# Learned estimates of DFT results for possibly hypothetical materials (not calculations)

At the ML-r²SCAN+rVV10 level, the Td-MoTe2/1L-Bi2Te3 contact shows an ideal work of separation (unrelaxed) of 0.25 J m⁻².
At the ML-r²SCAN+rVV10 level, ScAg3GaBi3 in Pm shows a rigidity modulus of 19.5 GPa.
At the ML-r2SCAN level, Ba2(OH)2ICl in No. 156 shows an estimated bandgap energy of 4.14 eV.
According to ML-r²SCAN+rVV10, Ti5Si2Ge3Te12Se8 in No. 14 has a κ_L (avg., isotopically pure, 300 K, r2SCAN-BTE) of 2.08 W m⁻¹ K⁻¹.
At the ML model of the study of a defect (r²SCAN+rVV10, against HSE06's band edges) level, N on S's site in NaAlS2 in R-3m (remark: further charges may be stable) shows a defect formation energy at mid-gap under the most favorable growth conditions of 1.80 eV.
According to ML-PBEsol, the (061) surface plane of SrLa3Ru in No. 65 has an E_surf of 0.60 J m⁻².
According to ML-r2SCAN, largely disordered LaAl in contact with a-ZrO2, interfacial oxygen 4.5 nm⁻² (remark: a learned potential made the glass) has a work of separation W_sep without relaxation of 3.72 J m⁻².
At the ML-r2SCAN level, the (103) surface plane of Sr3Ca12Zn in No. 123 shows an E_surf of 0.48 J m⁻².
According to ML-r²SCAN and HSE06, NaTl2GaF6 in No. 225 has a total (electronic + ionic) dielectric constant of 20.2.
According to ML-r²SCAN+rVV10, Mn6Ni6H14N2O7 in P1 has a hole eff. mass of 7.8 m_0.
At the ML-r2SCAN level, a-Si0.62Sn0.21Mg0.17O1.83 (remark: a learned potential made the glass) shows a static k value of 6.60.
According to ML-HSE06, the (001) surface of C6H8N2O2 in P21/c (from the bulk band edges) has an ionization potential (IP) of 6.31 eV.